# Learned estimates of DFT results for possibly hypothetical materials (not calculations)

ZnN2O6 (I-42d, No. 122) by ML-r²SCAN+U → valence-band hole effective mass 5.7 mₑ
Mn2BaO4 (P21/m, No. 11) by ML-r²SCAN+U → valence-band hole effective mass 3.14 mₑ
Nb4P7O24 (P-1, No. 2) by ML-r²SCAN+U → valence-band hole effective mass 10.9 mₑ
Fr3Cd2SnF9 (P-3m1) by ML-r²SCAN → valence-band hole effective mass 1.38 mₑ
CeBr4 (C2/m, No. 12) by ML-r²SCAN+rVV10 → valence-band hole effective mass 3.06 mₑ
Th(CN2)2 (Pbcn) by ML-r²SCAN → valence-band hole effective mass 1.47 mₑ
Pb4Cr10Mn5Mg6Se30 (Cm, No. 8) by ML-r²SCAN → valence-band hole effective mass 1.67 mₑ
Al2BaO4 (Cc, No. 9) by ML-r²SCAN → valence-band hole effective mass 7.4 mₑ
CuYTeS (P21/c, No. 14) by ML-r²SCAN+rVV10 → valence-band hole effective mass 0.49 mₑ
SrK6Br8 (R-3, No. 148) by ML-r²SCAN+rVV10 → valence-band hole effective mass 8.3 mₑ
BeK21Sb7Se28S (R3c, No. 161) by ML-r²SCAN → valence-band hole effective mass 8.0 mₑ
ScCu3O6 (P21/c, No. 14) by ML-r²SCAN → valence-band hole effective mass 4.4 mₑ
NbIn3Te4 (Pmn21, No. 31) by ML-r²SCAN → valence-band hole effective mass 0.59 mₑ
SnCe2Cs2S6 (C2/m, No. 12) by ML-r²SCAN+rVV10 → valence-band hole effective mass 6.2 mₑ
Sr3AlB7H2O16 (C2/c) by ML-r²SCAN → valence-band hole effective mass 9.7 mₑ
Mn3Nd2La8Cs7Se20 (Cmcm, No. 63) by ML-r²SCAN+rVV10 → valence-band hole effective mass 7.8 mₑ